* S₂AlCo₃Sb₃ (Imm2): ML-r2SCAN meta-GGA bulk modulus K 104 GPa
* interface of PbTi₀.₇₅Zr₀.₂₅O₃ with LaLu₀.₅In₀.₅O₃ grown on BaTiO₃(001): an ML model of a dielectric-dependent hybrid with spin–orbit coupling (remark: this method failed a lab check) conduction band offset of LaIn₀.₅Lu₀.₅O₃ with respect to PbZr₀.₂₅Ti₀.₇₅O₃ 3.00 eV
* amorphous Zr-Te-Se (38 at.% Te and 18 at.% Se, balance Zr): ML-r²SCAN with HSE06's shift (remark: a learned potential made the glass; this method failed a lab check) predicted E_Tauc 1.81 eV
* TiN(001) on lithium metasilicate-structured Li₂SiO₃(100): ML-r²SCAN+rVV10 with HSE06 band edges electron injection barrier 1.92 eV
* AlHg₂NaTe₄ (I4̄2m), Te_{Hg} defect: ML-HSE06 hybrid DFT (remark: further charges may be stable) transition level ε(+1/0) measured from the VBM 0.43 eV
* Al₂P₂Se₆ (R3): ML-HSE06 hybrid DFT predicted E_gap 1.53 eV
* amorphous Si₀.₇₄N₀.₂₆:H (27 at.% H, density 2.048 g/cm³): ML-r²SCAN+rVV10 (remark: a learned potential made the glass) formation energy relative to the pure elements -0.21 eV/atom
* interface of Sn₀.₀₆₂₅Ge₀.₉₃₇₅ with Ge₀.₄₀₆₂₅Si₀.₅₉₃₇₅ grown on Si₀.₇₅Ge₀.₂₅(001): ML-HSE06 with spin–orbit coupling (remark: this method failed a lab check) valence band offset of Ge₀.₉₃₇₅Sn₀.₀₆₂₅ with respect to Si₀.₅₉₃₇₅Ge₀.₄₀₆₂₅ 0.78 eV